Machine-learning estimates, not calculations

[ML-estimated r²SCAN+rVV10] film of monoclinic TaTe2(20-1) on trigonal IrGe4(0001): work of separation W_sep = 1.01 J m-2
[ML-estimated r²SCAN+rVV10] film of cubic TaIr3(110) on cubic ZrRu(100): work of separation W_sep = 5.36 J m-2